Estimates for ideal, clean interfaces

Compound & Method & Remark & Work of separation [J/m²] \\
\hline
Pnma Cr3C2(001) on I4/mmm ZrAl3(001) & ML-predicted r²SCAN+rVV10 & - & 4.28 \\
hexagonal Ta2GaC(0001)/hexagonal Hf5Ge3(10-11) & ML-predicted r²SCAN+rVV10 & - & 3.86 \\
β-DyH2(110)/tetragonal NbRu(101) & ML-predicted r²SCAN+rVV10 & - & 2.53 \\
interface between TiAl(101) and SiO2(0001) (quartz structure) & ML-predicted r²SCAN+rVV10 & this method failed a lab check: a work of adhesion's change between two substrates & 0.29 \\